Approximate values: calculated results with some random noise added.

Result for a film of cubic hafnium oxide (110) on zinc telluride (110), approximate r2SCAN+rVV10 with HSE06 band edges level, ΔE_c (film relative to the substrate): about 1.2 eV.
Density functional theory with approximate r2SCAN+rVV10 with HSE06 band edges puts the ΔE_c (film relative to the substrate) for P3121 GeO2(10-10) on F-43m AlP(110) at 1.16 eV.
Property: ΔE_c (film relative to the substrate); system: a film of Ga₂AsP(100) [zincblende (110)] on potassium nitrate (112̄0); approximate r2SCAN+rVV10 with HSE06 band edges value: about 0.27 eV.
Question: For a film of indium antimonide (110) on cadmium telluride (110), what is the ΔE_c (film relative to the substrate) in approximate r2SCAN+rVV10 with HSE06 band edges? Answer: about 0.24 eV.
In this work, the ΔE_c (film relative to the substrate) for a film of cubic germanium telluride (100) on cubic zinc sulfide (110) at the approximate r2SCAN+rVV10 with HSE06 band edges level is -1.41 eV.
